compound & functional & remark & φBn [eV] \\
\hline
Nb6C5 in contact with Ge (110) & ML-r2SCAN with HSE06 band edges & this method failed a lab check & 0.48 \\
Y2In in contact with AlN (10-10) & ML-r2SCAN with HSE06 band edges & this method failed a lab check & 2.46 \\
Nb6C5 in contact with AlGaAs2 (001) & ML-r2SCAN with HSE06 band edges & this method failed a lab check & 0.75 \\
ZrNi2Ga in contact with BeTe (001) & ML-r2SCAN with HSE06 band edges & this method failed a lab check & 1.76 \\
NiP in contact with InP (110) & ML-r2SCAN with HSE06 band edges & this method failed a lab check & 0.31 \\
YGa6 in contact with Ga2AsP (001) & ML-r2SCAN with HSE06 band edges & this method failed a lab check & 0.83 \\
WSi2 in contact with 3C-SiC (110) & ML-r2SCAN with HSE06 band edges & this method failed a lab check & 0.62 \\
MoIr in contact with AlGaAs2 (110) & ML-r2SCAN with HSE06 band edges & this method failed a lab check & 0.73 \\
Nb3Rh in contact with InAlAs2 (001) & ML-r2SCAN with HSE06 band edges & this method failed a lab check & 0.56 \\
HfRu on Si(111) & ML-r2SCAN with HSE06 band edges & this method failed a lab check & 0.41 \\
GdN in contact with N-terminated diamond (111) & ML-r2SCAN with HSE06 band edges & this method failed a lab check; 4f levels left out & 0.94 \\
PtGa2 in contact with ZnO (10-10) & ML-r2SCAN with HSE06 band edges & this method failed a lab check & 0.02 \\
VB in contact with CdS (000-1) & ML-r2SCAN with HSE06 band edges & this method failed a lab check & 0.29 \\
Fe2B on Si(001), with segregated Mo & ML-r2SCAN with HSE06 band edges & this method failed a lab check & 0.53 \\
TaB in contact with GaSb (110) & ML-r2SCAN with HSE06 band edges & this method failed a lab check & 0.26 \\
ZrAl3 in contact with c-BN (001) & ML-r2SCAN with HSE06 band edges & this method failed a lab check & 2.88 \\
Ta5B6 in contact with Si (110) & ML-r2SCAN with HSE06 band edges & this method failed a lab check & 0.51 \\
Er5Ga3 in contact with AlN (10-10) & ML-r2SCAN with HSE06 band edges & this method failed a lab check; 4f levels left out & 2.34 \\
Re2P in contact with GaP (001) & ML-r2SCAN with HSE06 band edges & this method failed a lab check & 1.19 \\
YSe in contact with AlN (0001) & ML-r2SCAN with HSE06 band edges & this method failed a lab check & 1.18 \\
Lu5Si3 on Si(001), with segregated As & ML-r2SCAN with HSE06 band edges & this method failed a lab check & 0.17 \\
ZrNi2Si2 in contact with ZnO (10-10) & ML-r2SCAN with HSE06 band edges & this method failed a lab check & -0.26 \\
Ni2In in contact with c-BN (001) & ML-r2SCAN with HSE06 band edges & this method failed a lab check & 3.43 \\
Ca5Si3 in contact with InAlAs2 (001) & ML-r2SCAN with HSE06 band edges & this method failed a lab check & 0.33 \\
CrPt3 on ZnS(001) & ML-r2SCAN with HSE06 band edges & this method failed a lab check & 1.45 \\
Nb3Pt in contact with SiGe (001) & ML-r2SCAN with HSE06 band edges & this method failed a lab check & 0.57 \\
LaIr5 in contact with α-Ga2O3 (0001) & ML-r2SCAN with HSE06 band edges & this method failed a lab check & 0.88 \\
PtZn in contact with Si (110) & ML-r2SCAN with HSE06 band edges & this method failed a lab check & 0.62 \\
MgGa2 in contact with F-terminated diamond (111) & ML-r2SCAN with HSE06 band edges & this method failed a lab check & 0.49 \\
TaC in contact with Ge (111) & ML-r2SCAN with HSE06 band edges & this method failed a lab check & 0.58 \\
EuSi2 on Si(001), with segregated Zn & ML-r2SCAN with HSE06 band edges & this method failed a lab check & 0.50 \\